# Output of a DFT surrogate

The (101) surface of SrMgAl2Sn (Imm2) was studied in ML-RPBE, where its adsorption energy of H by RPBE equals -0.35 eV. Within ML-r2SCAN, FrSr2Nb3O10 (P4/mmm) is found to have a hole mass of 3.05 m_e. The point defect N_{O} in MgHf2O5 (Cmcm) was studied in ML-HSE06 (remark: further charges may be stable), where its transition level above valence band (0/-1) equals 2.15 eV. the PrCd(110)/AgGaSe2(110) interface was studied in ML-r²SCAN+rVV10 with HSE06 band edges (remark: this method failed a lab check; 4f levels left out), where its electron barrier equals -0.02 eV. The point defect Ca_{i} in zirconia (ZrO2) (Pca2_1) was studied in an ML model of the study of a defect (r²SCAN, against HSE06's band edges) (remark: further charges may be stable), where its defect's formation energy in mid-gap, under the growth that favours it equals 3.21 eV. Within ML-r2SCAN, a (001) slab of ZnMnGeO4 (Pnma) (from the bulk band edges) is found to have an ionization potential of 5.53 eV. Within ML-r2SCAN, the (011) surface of NaCuVO4 (Imma) is found to have an ionization potential of 5.09 eV. The point defect Vac_{Cl}^{0} in TlGeCl3 (Pna2_1) (Cl-rich) was studied in ML-r²SCAN+rVV10, where its defect formation energy equals 3.10 eV. Within an ML model of a dielectric-dependent hybrid+SOC, the β-AlxIn1−xGaO3 (x = 0.5)/β-(AlxGa1−x)2O3 (x = 0.75) heterojunction on β-Al0.5In0.25Ga1.25O3(001) (remark: this method failed a lab check) is found to have an electron barrier from the first layer into the second of 1.23 eV. Ba7Br2I12 (P-1) was studied in ML-r²SCAN+rVV10, where its mean electron mass equals 1.03 electron masses. Ca2GaSbO6 (P2_1/c) (for T = 300 K) was studied in ML-r2SCAN, where its isotopically pure lattice thermal conductivity equals 6.5 W/(m K). Within ML-r²SCAN with HSE06's shift, a-Si-P-Ta-O (cation ratio Si:P:Ta = 42:41:17) (remark: a learned potential made the glass; this method failed a lab check) is found to have a predicted Tauc gap of 5.22 eV. CaLaYCu4Sn (R3) was studied in ML-r2SCAN, where its bulk modulus equals 66 GPa. WIr on AlGaSb2(001) was studied in ML-r²SCAN with HSE06 band edges (remark: this method failed a lab check), where its electron barrier equals 0.55 eV. the a-ZrO2–crystalline Hf3TiC4 interface, interfacial oxygen 7 nm⁻² was studied in ML-r2SCAN (remark: a learned potential made the glass), where its unrelaxed work of separation equals 3.23 J/m². a-Al-Ta-La-O (cation ratio Al:Ta:La = 80:16:4) was studied in ML-r2SCAN (remark: a learned potential made the glass), where its static dielectric constant equals 11.0. a-As-Te-Ge-Se (43 at.% Te, 4 at.% Ge and 4 at.% Se, balance As) was studied in ML-r²SCAN+D3 (remark: a learned potential made the glass), where its formation energy equals 0.11 eV/atom. Mn6Co2BiS12 (I-4m2) was studied in ML-r2SCAN, where its predicted band gap equals 0.00 eV. a-Si-Al-Ge-O (cation ratio Si:Al:Ge = 68:16:16) was studied in ML-r2SCAN (remark: a learned potential made the glass), where its static dielectric constant equals 4.45. Within ML-r2SCAN, YGe/GaP(001) is found to have an interface energy of -0.39 J/m². Within ML-r2SCAN, TaFe4B2 (Fmm2) is found to have a predicted band gap of 0.00 eV. Within ML-r2SCAN, the point defect Va_{V}^{0} in V6SeOF6 (C2/m) (V-rich) is found to have a defect formation energy of 0.53 eV. The point defect Cl_{O} in HgAl10O16 (P-1) (at the defect's most favorable μ limit) was studied in ML-r²SCAN with HSE06 band edges (remark: further charges may be stable), where its formation energy with Fermi level in mid gap equals 3.09 eV. A (001) slab of YSc2Zn2 (Cmcm) was studied in ML-r2SCAN, where its work function equals 3.43 eV.